Estimates, from a fitted model

For each compound: ML-estimated total thermal conductivity [W/(m K)]; ML-estimated volume per atom [Å³ per atom]; ML-estimated Young's modulus [gigapascals]; ML-estimated modulus of compression [gigapascals]
PbBaS3, 0.77 27.5 46.8 38
Cd3Na3Si3SbP6, 1.70 22.1 64 49
RbPb2I5, 0.334 40.7 17.7 12
NiCaSb, 21.8 21.8 90 67
NaY0.16Lu0.84F4, 3.15 12.56 83 77
KTaSe3, 0.76 27.1 33.6 28
AlSb0.98V0.02O4, 25.7 10.18 324 220
CeCo4As12, 5.4 17.05 202 120
CsTm5Ge3S14, 1.24 23.8 61 45
AgScS2, 1.37 19.86 71 69
Ga2Ca5P6, 2.26 22.4 89 60
CuCr1.43Sn0.57S4, 1.40 18.01 93 80
NdW6S8 [R-3], 2.17 18.35 127 110
LiFeTe2, 3.09 24.1 34.0 29
Fe4CeSi12, 7.5 13.65 271 150
Y2.89Sc1.11Se6, 1.41 25.6 76 61